Every entry in this file is a machine-learned estimate of what the listed functional would return, not a calculated or measured result. Some random noise has been added.

The interfacial work of separation (both surfaces relaxed, impurity retained by the one that binds it more strongly) for Ta(110) on BaO-ended cubic perovskite-type BaTiO3(001) with S impurities at 8.4e14 cm⁻² between them (remark: this method failed a lab check: a work of adhesion's change between two substrates), according to ML-estimated r2SCAN+rVV10, is about 0.98 J/m².
For the relaxed separation work (lower of the values for leaving the impurity on the film or on the substrate) for the Au(001)/MgGa2O4(001) (spinel structure) boundary decorated with O at 4.3 atoms per nm² (remark: this method failed a lab check: a work of adhesion's change between two substrates), the ML-estimated r2SCAN+rVV10 value is 0.89 J/m2.
For the work of separation (relaxed, with the impurity staying on whichever surface gives the lower energy) for a layer of TiAl(101) on a substrate of ZrO2-ended cubic perovskite-type BaZrO3(001) with F at 0.96 monolayer coverage sandwiched between them (remark: not checked against measurements), the ML-estimated r2SCAN value is 0.9 J/m2.
ML-estimated r2SCAN+rVV10 predicts the relaxed adhesion energy (work per area to split the interface, minimized over which surface keeps the impurity) for the interface between Al(111) and B-ended TaB2(0001) (aluminium diboride structure) containing a sheet density of 5.2e14 C atoms per cm² (remark: this method has passed no lab check, and failed one on pairs that react) to be about 2.22 J/m2.
Going by ML-estimated HSE06, the defect-pair binding energy for Te at a site normally held by O as a nearest neighbour of the H_O substitutional defect in TiO2 (P42/mnm) (remark: all defects neutral) should be -0.2 eV.
At the ML-estimated HSE06 level, the defect-pair binding energy for the Ti_Ge substitutional defect directly beside interstitial Ti in germanium (remark: all defects neutral) is 2.0 eV.
Note that the ML-estimated HSE06 neutral-pair binding energy (positive when the pair is more stable than its separate neutral parts) for the first-neighbour pair formed by Pd occupying one Si site and Fe at an interstitial site in SiGe, ordered as zinc blende (the real alloy is random) is 1.9 eV.
